However they are worded, all statements below give machine-learned estimates of the named method's results, not calculations or measurements. Some random noise has been added.

This section concerns the nearest-neighbour configuration of Cu at a site normally held by Cd and Se substituting for Te in zinc-blende CdTe, whose binding energy (neutral pair relative to its separate neutral parts, positive if bound) in ML-predicted HSE06 is 0.1 eV.
With exchange and correlation described by ML-predicted HSE06, the binding energy (energy released when two neutral defects form a neutral pair) for a single Bi atom replacing O paired with one Au atom in an interstitial position at nearest-neighbour distance in ZnO (P63mc) is about 0.7 eV.
For a complex of one C atom in place of a host O atom and the Sn-on-N substitution at nearest-neighbour separation in Si2N2O, the association energy (energy released on pairing, with all species neutral) expected from ML-predicted HSE06 is 2.3 eV.
For As substituting for S paired with a single Zn atom replacing Mo at nearest-neighbour distance in monolayer MoS2, the pair stabilization energy (energy saved by combining two neutral defects into a neutral complex) at the ML-predicted HSE06 level of theory is 0.7 eV.
The defect-pair binding energy for a defect pair in rhombohedral LaAlO3 with the B-on-La substitution next to interstitial Ag (remark: all defects neutral), according to ML-predicted HSE06, is 5.1 eV.
